Surrogate-model predictions

rutile (TiO₂), Br_O-N_O associate by ML-hybrid DFT (HSE06) (remark: shallow levels aren't counted) → transition level ε(5+/0) measured from the VBM 1.55 eV
m-HfO₂, Si_O-Cuᵢ associate by ML-predicted hybrid DFT (HSE06) (remark: shallow levels aren't counted) → transition level ε(1-/3-) measured from the VBM 5.3 eV
h-BN, B_N-Na_B associate by surrogate hybrid DFT (HSE06) (remark: shallow levels aren't counted) → transition level ε(1-/2-) measured from the VBM 4.4 eV
4H-SiC, Cl_C-Cl_C associate by ML-hybrid DFT (HSE06) (remark: shallow levels aren't counted) → transition level ε(2+/1+) measured from the VBM 2.24 eV
β-Ga₂O₃, Re_Ga-Cuᵢ associate by ML-estimated hybrid DFT (HSE06) (remark: shallow levels aren't counted) → transition level ε(2+/1+) measured from the VBM 3.09 eV
GaN, As_N-Hf_Ga associate by surrogate hybrid DFT (HSE06) (remark: shallow levels aren't counted) → transition level ε(2+/1+) measured from the VBM 0.04 eV
AlN, Si_N-Sn_Al associate by ML-predicted hybrid DFT (HSE06) (remark: shallow levels aren't counted) → transition level ε(0/2-) measured from the VBM 5 eV
InP, Al_In-Hᵢ associate by ML-predicted hybrid DFT (HSE06) (remark: shallow levels aren't counted) → transition level ε(1+/1-) measured from the VBM 1.3 eV
α-quartz SiO₂ in P3₂21, trigonal, Fe_Si-Se_O associate by ML-hybrid DFT (HSE06) (remark: shallow levels aren't counted) → transition level ε(3+/2+) measured from the VBM 0.06 eV
HfZrO₄ in Pc, monoclinic, Ge_Hf-P_Hf associate, long-range-ordered alloy by ML-hybrid DFT (HSE06) (remark: shallow levels aren't counted) → transition level ε(1-/3-) measured from the VBM 4.52 eV
cuprite (Cu₂O), Zn_Cu-Niᵢ associate by ML-predicted hybrid DFT (HSE06) (remark: shallow levels aren't counted) → transition level ε(1+/0) measured from the VBM 1.48 eV
2H-WS2 in P63/mmc, Cd on W's site next to interstitial Na by ML-hybrid DFT (HSE06) (remark: shallow levels aren't counted) → transition level ε(0/1-) measured from the VBM 0.21 eV
antiferrodistortive SrTiO₃, Al_Sr-Fe_Ti associate by estimated hybrid DFT (HSE06) (remark: shallow levels aren't counted) → transition level ε(2+/1+) measured from the VBM 0.85 eV
zircon-type HfSiO₄, Be_Hf-In_Hf associate by ML-hybrid DFT (HSE06) (remark: shallow levels aren't counted) → transition level ε(0/1-) measured from the VBM 0.9 eV
GaSb, Ca_Ga-Ga_Sb associate by ML-predicted hybrid DFT (HSE06) (remark: shallow levels aren't counted) → transition level ε(1-/2-) measured from the VBM 0.59 eV
rutile GeO₂, Zn_Ge-V_O associate by ML-hybrid DFT (HSE06) (remark: shallow levels aren't counted) → transition level ε(1+/0) measured from the VBM 0.59 eV
alpha-Al₂O₃ in R3̄c, rhombohedral, V_Al-Kᵢ associate by ML-estimated hybrid DFT (HSE06) (remark: shallow levels aren't counted) → transition level ε(1-/2-) measured from the VBM 1.71 eV
α-SnO in P4/nmm, Lu on Sn's site next to N on O's site by ML-predicted hybrid DFT (HSE06) (remark: shallow levels aren't counted) → transition level ε(1-/2-) measured from the VBM 0.45 eV
tetragonal rutile SnO₂, F_O-Si_Sn associate by ML-hybrid DFT (HSE06) (remark: shallow levels aren't counted) → transition level ε(2+/1+) measured from the VBM 0.11 eV
zinc-blende SiGe, C_Ge-Nb_Ge associate, long-range-ordered alloy by surrogate hybrid DFT (HSE06) (remark: shallow levels aren't counted) → transition level ε(1+/0) measured from the VBM 0.66 eV
C in Fd3̄m, cubic, Sb_C-V_C associate by estimated hybrid DFT (HSE06) (remark: shallow levels aren't counted) → transition level ε(0/1-) measured from the VBM 2.26 eV
cubic In₂O₃, Ba_In-Re_In associate by estimated hybrid DFT (HSE06) (remark: shallow levels aren't counted) → transition level ε(2+/1+) measured from the VBM 2.23 eV
monoclinic ZrO₂ in P2₁/c, monoclinic, Ti_Zr-Nᵢ associate by surrogate hybrid DFT (HSE06) (remark: shallow levels aren't counted) → transition level ε(5+/3+) measured from the VBM 0.33 eV
Si, Te_Si-Coᵢ associate by ML-hybrid DFT (HSE06) (remark: shallow levels aren't counted) → transition level ε(2+/1+) measured from the VBM 0.33 eV